# Predictions of a model fitted to DFT for known or invented materials

We ran an ML model of the study of adsorption in HSE06 (starting from r2SCAN's structures) on a Ba2Rh3Ir2B4(001) slab (Fmmm) and found that its hydrogen adsorption energy calculated with the HSE06 hybrid functional is -0.9 eV.

We ran ML-r2SCAN meta-GGA on the (10-14) surface of HfMoN2 (R-3m) and found that its H adsorption energy (r2SCAN) is -0.6 eV.

We ran an ML model of the study of adsorption in HSE06 (starting from r2SCAN+rVV10's structures) on a BaMnF6(12-32) slab (R-3) and found that its ΔE_ads(CO) at the HSE06 level is -0.2 eV.

We ran an ML model of the study of adsorption in HSE06+D4 (starting from r2SCAN's structures) on a Fe2Zn3Ge(100) slab (Fd-3m) and found that its H* adsorption energy ΔE_ads (hybrid DFT, HSE06+D4) is -0.6 eV.

When an In3Ag7Bi2Rh4(001) slab (Cmm2) is calculated with ML-RPBE, the RPBE-calculated oxygen adsorption energy ΔE_O* is 1.7 eV.

We ran ML-BEEF-vdW, on RPBE's structures on the (01-12) surface of InSi24As8 (P-3m1) and found that its energy of adsorption Ead of hydrogen at the BEEF-vdW level is -0.7 eV.

When the (113) surface of TiTa3Co2 (Fmm2) is calculated with ML-RPBE, the RPBE-calculated chlorine adsorption energy ΔE_Cl* is -2.2 eV.

We ran an ML model of the study of adsorption in HSE06 (starting from r2SCAN's structures) on the (010) surface of Sc2S3 (Fddd) and found that its fluorine adsorption energy calculated with the HSE06 hybrid functional is 0.3 eV.

When a SrPd5In7(011) slab (Imm2) is calculated with ML-RPBE, the adsorption energy of CO calculated with the RPBE functional is -0.9 eV.

When the (0001) surface of La5Ge3 (P63/mcm) is calculated with ML-RPBE, the RPBE-calculated nitrogen adsorption energy ΔE_N* is -2.2 eV.

We ran ML-RPBE on a FePt5(103) slab (P4/mmm) and found that its RPBE-calculated hydrogen adsorption energy ΔE_H* is -0.4 eV.

We ran an ML model of the study of adsorption in HSE06+D4 (starting from r2SCAN+rVV10's structures) on a Cu4AuSb(100) slab (F-43m) and found that its ΔE_ads(CO) at the HSE06-D4 level is -0.9 eV.